Machine-learning estimates, not calculations

| crystal | system | method | binding energy of the complex for neutral defects (positive = bound) [eV] |
|---|---|---|---|
| anatase (TiO$_2$) | Se–Zn complex (Se$_{\mathrm{O}}$–Zn$_{\mathrm{Ti}}$) | ML-predicted HSE06 | 2.61 |